The following values are all machine-learning estimates of the named functional's results, rather than calculations or measurements. Some random noise has been added.

The ML-r2SCAN value of the segregation energy (dopant energy at the best interface site minus that inside the semiconductor) for interstitial Li at the interface between Y and Si(110) (remark: an idealized interface) is about -1.7 eV.
According to ML-r2SCAN, the segregation energy for an extra N atom between lattice sites sitting between the Bi (arsenic type) film and the Ge(111) surface (remark: an idealized interface) equals -0.46 eV.
The entry for a single Li interstitial and the Cl_i defect side by side in BAs (remark: all defects neutral) records the ML-HSE06 pairwise binding energy as 1.63 eV.
Method: ML-r2SCAN; property: dopant segregation energy; structure: a single Al interstitial at the Si(111) face beneath a layer of VIr3 (relaxed from COD 1538096) (remark: an idealized interface); value: -2.4 eV.
